ML-r²SCAN with HSE06 band edges gives TaRu/CdS(000-1) (remark: this method failed a lab check) an electron Schottky barrier of 0.36 eV.

ML-r²SCAN with HSE06 band edges gives Ir2P on Cd2SeTe(001) (remark: this method failed a lab check) an electron Schottky barrier of 0.17 eV.

ML-r²SCAN with HSE06 band edges gives ScZn on Ge(110) (remark: this method failed a lab check) an electron Schottky barrier of 0.43 eV.

ML-r²SCAN with HSE06 band edges predicts that ZrB2/O-terminated diamond(110) (remark: this method failed a lab check) has an electron Schottky barrier of 3.18 eV.

ML-r²SCAN with HSE06 band edges gives LuB2/InP(001) (remark: this method failed a lab check) an electron Schottky barrier of 0.20 eV.

ML-r²SCAN with HSE06 band edges gives ZrBi/ZnS(110) (remark: this method failed a lab check) an electron Schottky barrier of 1.08 eV.

ML-r²SCAN with HSE06 band edges gives YGa2/Si(001), with Te segregation (remark: this method failed a lab check) an electron Schottky barrier of 0.24 eV.

ML-r²SCAN with HSE06 band edges gives NbSn2/GaN(10-10) (remark: this method failed a lab check) an electron Schottky barrier of 0.87 eV.

ML-r²SCAN with HSE06 band edges predicts that Hf3Rh5/H-terminated diamond(111) (remark: this method failed a lab check) has an electron Schottky barrier of 4.41 eV.

ML-r²SCAN with HSE06 band edges gives NbGa3 on GaAs(001) (remark: this method failed a lab check) an electron Schottky barrier of 0.56 eV.

ML-r²SCAN with HSE06 band edges predicts that YB12/3C-SiC(110) (remark: this method failed a lab check) has an electron Schottky barrier of 0.67 eV.

ML-r²SCAN with HSE06 band edges predicts that Ca5Au3/GaN(0001) (remark: this method failed a lab check) has an electron Schottky barrier of 0.92 eV.